Q: What does ML-r²SCAN give for MnPd8Ge2 [No. 8]?
A: The solar absorptance αs (opaque) is 38.3 %.

Q: What does ML-r²SCAN give for Ca7C [No. 139]?
A: The solar absorptance αs (opaque) is 37.4 %.

Task: estimate the ML-r²SCAN result for ZnCaPt2 [No. 38].
Answer: solar absorptance αs (opaque) 42.8 %

Task: estimate the ML-r²SCAN result for Y4MnSeTe2 [No. 10].
Answer: solar absorptance αs (opaque) 59.9 %

Q: What does ML-r²SCAN give for Pd3Cu2P [No. 65]?
A: The solar absorptance αs (opaque) is 39.0 %.

Task: estimate the ML-r²SCAN+rVV10 result for Mg5BiS2 [No. 139].
Answer: solar absorptance αs (opaque) 54.0 %

Task: estimate the ML-r²SCAN result for SrCu2Al3 [No. 63].
Answer: solar absorptance αs (opaque) 42.1 %

Task: estimate the ML-r²SCAN result for ReRh5Zn6 [No. 71].
Answer: solar absorptance αs (opaque) 39.1 %

Task: estimate the ML-r²SCAN result for Ca2ScIr4Sb3 [No. 115].
Answer: solar absorptance αs (opaque) 51.1 %

Task: estimate the ML-r²SCAN result for Ti3Ag2P [No. 194].
Answer: solar absorptance αs (opaque) 42.1 %

Task: estimate the ML-r²SCAN result for Ba2Au4Ga3Bi [No. 115].
Answer: solar absorptance αs (opaque) 36.2 %

Task: estimate the ML-r²SCAN result for O2Cu4InAl3 [No. 162].
Answer: solar absorptance αs (opaque) 39.4 %

Task: estimate the ML-r²SCAN result for La3Mn2N6 [No. 139].
Answer: solar absorptance αs (opaque) 63.2 %

Task: estimate the ML-r²SCAN result for Sr8CaMnP2Pd [No. 123].
Answer: solar absorptance αs (opaque) 59.3 %

Task: estimate the ML-r²SCAN+rVV10 result for MgRh2Si [No. 225].
Answer: solar absorptance αs (opaque) 48.9 %

Q: What does ML-r²SCAN give for Pd5PtCu4 [No. 123]?
A: The solar absorptance αs (opaque) is 30.1 %.

Q: What does ML-r²SCAN+rVV10 give for FrBi [No. 123]?
A: The solar absorptance αs (opaque) is 52.1 %.

Task: estimate the ML-r²SCAN result for Rh4Sn3As [No. 6].
Answer: solar absorptance αs (opaque) 46.4 %

Q: What does ML-r²SCAN give for Sr4In6GaMoPd6 [No. 1]?
A: The solar absorptance αs (opaque) is 37.0 %.

Task: estimate the ML-r²SCAN result for CaAlCu2Ge [No. 123].
Answer: solar absorptance αs (opaque) 40.3 %

Task: estimate the ML-r²SCAN result for Ca3ReSi7Ni3W [No. 187].
Answer: solar absorptance αs (opaque) 47.7 %

Task: estimate the ML-r²SCAN result for La3Ru2Ag [No. 123].
Answer: solar absorptance αs (opaque) 41.1 %

Q: What does ML-r²SCAN give for Ba2Ag3Al4Sn [No. 115]?
A: The solar absorptance αs (opaque) is 39.0 %.

Task: estimate the ML-r²SCAN result for BaSr2Ru3N9 [P2/m].
Answer: solar absorptance αs (opaque) 52.3 %